Estimated by a model fitted to DFT

- P63/mmc Mo2GaC(0001) on I4/mcm Hf2Si(101): estimated r2SCAN+rVV10 work of separation 4.62 J m-2
- P63mc GaN(11-20) on P21/m ZrSe3(001): estimated r2SCAN+rVV10 work of separation 0.36 J m-2
- P6/mmm HfB2(10-11) on Pm-3m TbHg(111): estimated r2SCAN+rVV10 work of separation 2.86 J m-2
- Ia-3 In2O3(110) on R-3m B(11-20): estimated r2SCAN+rVV10 work of separation 2.45 J m-2
- C2/c Cu6Sn5 (001)/I4/mmm Pt2Si (100) interface: estimated r2SCAN+rVV10 work of separation 2.36 J m-2
- P42/mnm MoO2 (001)/I41/amd Zr9S2 (001) interface: estimated r2SCAN+rVV10 work of separation 3.89 J m-2
- P6/mmm ScB2(11-20) on I-42d AgGaSe2(101): estimated r2SCAN+rVV10 (remark: this method failed a lab check: work of separation) work of separation 1.55 J m-2
- I41/a BaAu2O4 (100)/P63/mmc MoTe2 (0001) interface: estimated r2SCAN+rVV10 work of separation 0.62 J m-2
- I4/mcm Ir3Si(001) on Cmcm ZrGe2(010): estimated r2SCAN+rVV10 work of separation 5.33 J m-2
- Fm-3m Al (110)/P63/mmc Nb2GaC (10-10) interface: estimated r2SCAN+rVV10 work of separation 2.12 J m-2
- Fm-3m CsH (100)/F-43m CdSe (100) interface: estimated r2SCAN+rVV10 work of separation 0.73 J m-2
- R-3m YOF (0001)/C2/c Bi2Ti4O11 (201) interface: estimated r2SCAN+rVV10 work of separation 0.76 J m-2
- C2/m CuNbO3 (110)/Fm-3m SnTe (110) interface: estimated r2SCAN+rVV10 work of separation 0.57 J m-2
- F-43m ScPtSb (110)/Fm-3m BaF2 (110) interface: estimated r2SCAN+rVV10 work of separation 1.05 J m-2
- Pbcn Mo2C (101)/R-3m KYS2 (0001) interface: estimated r2SCAN+rVV10 (remark: this method failed a lab check: work of separation) work of separation 0.52 J m-2
- Fm-3m CoSi2 (111)/Pm-3m YPd3 (111) interface: estimated r2SCAN+rVV10 work of separation 3.09 J m-2
- Fm-3m Ac (111)/P-3m1 BaMg2As2 (0001) interface: estimated r2SCAN+rVV10 (remark: this method failed a lab check: work of separation) work of separation 1.15 J m-2
- R-3 In6WO12 (11-20)/P4/nmm SrHCl (001) interface: estimated r2SCAN+rVV10 work of separation 0.53 J m-2
- Pm-3m MgAg (111)/Pca21 CoAsS (010) interface: estimated r2SCAN+rVV10 (remark: this method failed a lab check: work of separation) work of separation 1.46 J m-2
- Fm-3m LaBi(100) on Pm-3m TiIr3(100): estimated r2SCAN+rVV10 work of separation 2.76 J m-2
- Pm-3m TaIr3(110) on Cmcm La3TaO7(001): estimated r2SCAN+rVV10 (remark: this method failed a lab check: work of separation) work of separation 2.83 J m-2
- I4/mmm ZrH2(112) on P4/mmm TiAl(110): estimated r2SCAN+rVV10 work of separation 2.38 J m-2
- Pnma BaCu2S2(001) on R-3c Al2O3(0001): estimated r2SCAN+rVV10 work of separation 1.31 J m-2
- F-43m InAs (100)/Pm-3m Na3OCl (100) interface: estimated r2SCAN+rVV10 work of separation 1.41 J m-2
- Fd-3m Pd13Te3(100) on Fm-3m PbSe(100): estimated r2SCAN+rVV10 (remark: this method failed a lab check: work of separation) work of separation 1.46 J m-2
- Fd-3m HfW2(100) on C2/m Hf2Te(001): estimated r2SCAN+rVV10 work of separation 2.59 J m-2
- P63/mmc Zn(10-10) on Fm-3m Cu(111): estimated r2SCAN+rVV10 work of separation 2.39 J m-2
- Cmcm ZrGe2 (001)/R-3m HgIn (01-12) interface: estimated r2SCAN+rVV10 work of separation 1.26 J m-2
- Pnma IrSi (011)/P6/mmm YSi2 (11-20) interface: estimated r2SCAN+rVV10 work of separation 2.28 J m-2
- Pnma CaZrO3 (010)/Amm2 BaTiO3 (010) interface: estimated r2SCAN+rVV10 work of separation 1.38 J m-2
- I-42d CaGeN2(110) on P-31m CaSb2O6(10-12): estimated r2SCAN+rVV10 work of separation 1.67 J m-2
- Pna21 ZnCl2(110) on P4/mbm RbAlF4(100): estimated r2SCAN+rVV10 work of separation 0.53 J m-2